## orthorhombic Ba2SnS4 [Ama2, orthorhombic]
ML-r2SCAN+rVV10 results
F_vib(1000 K): -430 meV/atom

## monoclinic Cs5US6 [C2/m, monoclinic]
ML-r2SCAN+rVV10 results
crystal density: 4.22 g/cm^3